Surrogate-model predictions

a tetragonal Zr2Si(101)/cubic TiN(100) junction was studied in estimated r2SCAN+rVV10, where its interfacial work of separation equals 1.8 J m-2.
Within estimated r2SCAN+rVV10, a B2 TbZn(100)/cubic YPd3(100) junction is found to have an interfacial work of separation of 3.8 J m-2.
Pnnm OsAs2(010) on P-3m1 Rb2PtC2(11-20) was studied in estimated r2SCAN+rVV10, where its interfacial work of separation equals 0.9 J m-2.
a rhombohedral SrSn2As2(0001)/rhombohedral YOF(0001) junction was studied in estimated r2SCAN+rVV10 (remark: this method failed a lab check: work of separation), where its interfacial work of separation equals 0.2 J m-2.
a rhombohedral LiCoO2(10-14)/rhombohedral NaYS2(10-14) junction was studied in estimated r2SCAN+rVV10, where its interfacial work of separation equals 0.6 J m-2.
Al(111) on GeO2(100) (rutile structure) was studied in estimated r2SCAN+rVV10 (remark: this method failed a lab check: a work of adhesion's change between two substrates), where its interfacial work of separation equals 1.5 J m-2.
Pm-3m SrTl(110) on I4/mmm Pa(110) was studied in estimated r2SCAN+rVV10, where its interfacial work of separation equals 1.8 J m-2.
a cubic TaC(100)/trirutile ZnSb2O6(100) junction was studied in estimated r2SCAN+rVV10 (remark: this method failed a lab check: work of separation), where its interfacial work of separation equals 2.4 J m-2.
Within estimated r2SCAN+rVV10, a tetragonal Ta2Se(001)/rhombohedral NaInS2(10-14) junction (remark: this method failed a lab check: work of separation) is found to have an interfacial work of separation of 0.4 J m-2.
an orthorhombic V3B4(112)/hexagonal PtSb(10-11) junction was studied in estimated r2SCAN+rVV10, where its interfacial work of separation equals 2.9 J m-2.
Within estimated r2SCAN+rVV10, a B2 PrHg(110)/half-Heusler ThNiSn(110) junction (remark: this method failed a lab check: work of separation) is found to have an interfacial work of separation of 2 J m-2.
Within estimated r2SCAN+rVV10, Immm Ti3B4(001) on I4/mcm Ta2Ni(110) is found to have an interfacial work of separation of 4 J m-2.